# Learned estimates of DFT results for known or invented materials

ML-r2SCAN+rVV10 predicts that Li3LuCl6 [C2] has an average electron effective mass of 1.7 m_0. ML-r2SCAN+rVV10 gives manganese dissolved at low concentration in hexagonal C [P6$_{3}$/mmc] a solution energy referenced to the solute's elemental chemical potential of 5.0 eV.